Approximate values from a learned model for materials that may not exist (not calculations):

Formula	Symmetry	Functional	Elastic shear modulus [GPa]
RhAgNa2O4	P2/m, #10	ML-PBEsol	43.9
Y2Rh2Zr	I4/mmm, #139	ML-r2SCAN	29.4
Ni2S	I41/amd, #141	ML-r2SCAN	52
ordered Mg0.2Zn0.8Pd	C2, #5	ML-PBEsol	50
SiMgPdSe	F-43m, #216	ML-r2SCAN+rVV10	13.6
Co6Ti12Ge5	I4mm, #107	ML-r2SCAN	79
Mg6Ba2Ge3	P-62m, #189	ML-r2SCAN	28.4
CrCo2Re2B10Mo2	P4/mmm	ML-r2SCAN	210
SnIn3Rh3	R-3m, #166	ML-r2SCAN	51
OF7V	Pm, #6	ML-r2SCAN+rVV10	6.3
Si2OsRuW2	P4/mmm, #123	ML-r2SCAN	139
La2Rh4GaP3	P-4m2	ML-r2SCAN	56